{"compound": "AgAu2TaTe4", "space_group": "P-42m", "method": "ML-r2SCAN+rVV10 shifted to the HSE06 gap", "refractive index at a wavelength of 589 nm": 3.87}
{"compound": "Y₃CrFe₂Ag₂RhSe₁₂", "space_group": "No. 2", "method": "ML-r2SCAN shifted to the HSE06 gap", "refractive index at a wavelength of 589 nm": 3.19}